Estimates for ideal, clean interfaces

ML-r²SCAN+rVV10 gives a PdSb2 (100) (Pa-3)/BP (100) (F-43m) junction (remark: this method failed a lab check: work of separation) a work of separation of 2.21 J/m².
ML-r²SCAN+rVV10 predicts that Pm-3m SrTiO3(100) on Cmcm Sr2Ta2O7(010) has a work of separation of 1.39 J/m².
ML-r²SCAN+rVV10 gives an Ag (100) (Fm-3m)/Ag3Sn (100) (Pmmn) junction a work of separation of 1.94 J/m².
ML-r²SCAN+rVV10 predicts that Pm-3n Nb3Te(100) on Fm-3m Th(100) has a work of separation of 3.05 J/m².
ML-r²SCAN+rVV10 predicts that a Rb2O (111) (Fm-3m)/CaO (100) (Fm-3m) junction has a work of separation of 0.22 J/m².
ML-r²SCAN+rVV10 predicts that a HfO2 (110) (Pca2_1)/InI (010) (Cmcm) junction has a work of separation of 0.83 J/m².
ML-r²SCAN+rVV10 gives an Ir2Si (001) (Pnma)/MgNb2O6 (100) (Pbcn) junction (remark: this method failed a lab check: work of separation) a work of separation of 1.21 J/m².
ML-r²SCAN+rVV10 predicts that a Fe (110) (Im-3m)/Ni2B (211) (I4/mcm) junction has a work of separation of 4.74 J/m².
ML-r²SCAN+rVV10 predicts that an YB4 (100) (P4/mbm)/La2O3 (01-11) (P-3m1) junction (remark: this method failed a lab check: work of separation) has a work of separation of 1.49 J/m².
ML-r²SCAN+rVV10 predicts that Cmcm TaB(010) on Cmce CoGe2(110) has a work of separation of 4.76 J/m².
ML-r²SCAN+rVV10 gives a Sn (101) (I4_1/amd)/YAlO3 (001) (Pnma) junction (remark: this method failed a lab check: work of separation) a work of separation of 0.66 J/m².
ML-r²SCAN+rVV10 gives a Mo3Ge (110) (Pm-3n)/Nb5Ge3 (110) (I4/mcm) junction a work of separation of 4.86 J/m².
ML-r²SCAN+rVV10 predicts that a ZnF2 (101) (P4_2/mnm)/YScO3 (110) (Pnma) junction has a work of separation of 1.96 J/m².
ML-r²SCAN+rVV10 predicts that I4/mmm Pt2Si(101) on P6/mmm YbSi2(11-20) has a work of separation of 2.72 J/m².
ML-r²SCAN+rVV10 gives a TaAs (001) (I4_1md)/Fe2B (001) (I4/mcm) junction a work of separation of 3.81 J/m².
ML-r²SCAN+rVV10 predicts that a BaNiO3 (10-10) (P6_3/mmc)/KCl (110) (Fm-3m) junction has a work of separation of 0.46 J/m².
ML-r²SCAN+rVV10 predicts that a film of Ag (001) on PdSi (111) (remark: this method has passed no lab check, and failed one on pairs that react) has a work of separation of 2.05 J/m².
ML-r²SCAN+rVV10 gives a LaRu2 (100) (Fd-3m)/LaZn5 (10-10) (P6/mmm) junction a work of separation of 3.15 J/m².
ML-r²SCAN+rVV10 predicts that a GaTe (20-1) (C2/m)/AlGaN2 (010) (Pmc2_1) [wurtzite (10-10)] junction has a work of separation of 0.34 J/m².
ML-r²SCAN+rVV10 gives a CuInSe2 (110) (I-42d)/PbTiO3 (100) (P4mm) junction a work of separation of 0.68 J/m².
ML-r²SCAN+rVV10 gives Be(0001) on Si-ended RuSi(111) (caesium chloride structure) (remark: this method has passed no lab check, and failed one on pairs that react) a work of separation of 2.65 J/m².
ML-r²SCAN+rVV10 predicts that I4/mcm Nb5Si3(101) on I4/mmm KAgO(110) (remark: this method failed a lab check: work of separation) has a work of separation of 1.89 J/m².
ML-r²SCAN+rVV10 gives a NiGe (011) (Pnma)/La (111) (Fm-3m) junction a work of separation of 3 J/m².
ML-r²SCAN+rVV10 predicts that a CoAl (110) (Pm-3m)/Y2S3 (10-1) (P2_1/m) junction (remark: this method failed a lab check: work of separation) has a work of separation of 1.05 J/m².